# Properties predicted by machine learning for materials that may not exist (not calculations)

Formula	Space group	Functional	Estimated minimum direct band gap with spin-orbit coupling [eV]
NaGa(SeO4)2	#12	ML-hybrid DFT (HSE06)	4.86
C4H3CuBr2N2	#14	ML-r²SCAN+rVV10	0.95